Estimates for ideal, clean interfaces

ML-r²SCAN+rVV10 run on zirconium disilicide (010)/tin monoxide (001) interface (remark: this method failed a lab check: work of separation) finished: work of separation W_sep = 1.4 J/m²
ML-r²SCAN+rVV10 run on tetragonal molybdenum dioxide (100)/copper monotelluride (001) interface finished: work of separation W_sep = 0.3 J/m²
ML-r²SCAN+rVV10 run on titanium aluminide (101)–yttrium orthovanadate (110) interface (remark: this method failed a lab check: a work of adhesion's change between two substrates) finished: work of separation W_sep = 1.74 J/m²
ML-r²SCAN+rVV10 run on P-6m2 NbN(10-10) on I41/amd BaCu2O2(101) (remark: this method failed a lab check: work of separation) finished: work of separation W_sep = 0.87 J/m²
ML-r²SCAN+rVV10 run on P-3m1 Ta2C(01-11) on Im-3m Cr(110) finished: work of separation W_sep = 4 J/m²
ML-r²SCAN+rVV10 run on ScPd3(100)/Ru2Si(001) interface finished: work of separation W_sep = 3.68 J/m²
ML-r²SCAN+rVV10 run on GeAsSe(001)/magnesium cyanamide (01-12) interface finished: work of separation W_sep = 0.27 J/m²
ML-r²SCAN+rVV10 run on zirconium dodecaboride (111)/molybdenum trioxide (100) interface (remark: this method failed a lab check: work of separation) finished: work of separation W_sep = 1.73 J/m²